compound, space group, theory, average elastic wave velocity vm [km/s]
MnPbTe, "Pbca, orthorhombic", ML-r2SCAN, 1.73